Surrogate-model predictions

* hexagonal YGa2(0001) with a trigonal PtSe2(0001) overlayer: estimated r2SCAN+rVV10 separation work 2.12 J/m2